{"formula": "V2Ga5 contact to Si (110), with Sb segregated at the interface", "xc": "ML-r2SCAN with HSE06 band edges", "remark": "this method failed a lab check", "electron injection barrier [eV]": 0.39}